Estimated by a model fitted to DFT

ML-HSE06 run on Hf0.5Zr0.5O2 in hafnia's polar orthorhombic form, with Hf and Zr in alternate (001) planes, Sc replacing a Zr atom beside Lu substituting for Hf finished: binding energy (positive if they attract) (Lu_Hf(-1) + Sc_Zr(-1) → Lu_Hf–Sc_Zr(-2)) = -0.15 eV